Estimates, from a fitted model

For each compound: ML-estimated bulk modulus B [GPa]; ML-estimated enthalpy of formation from the elements [eV atom⁻¹]; ML-estimated heat conductivity [W/(cm K)]; ML-estimated hardness [gigapascals]
NbCo2Ga0.97In0.03: 196, -0.36, 0.20, 10
vanadium boride (VB4): 241, -0.45, 0.54, 31
Y2Mo intermetallic: 67, 0.02, 0.09, 1.8
Zn2GeSe4: 44.7, -0.64, 0.027, 2.9
calcium yttrium iron oxide (Ca3Y6Fe2O15): 146, -3.4, 0.029, 7.8
YOs4As12: 146, -0.40, 0.035, 8
SrGeN2: 115, -0.79, 0.068, 9
manganese telluride (Mn0.25Te0.75): 29.1, -0.30, 0.013, 1.4
RhSP: 175, -0.9, 0.21, 14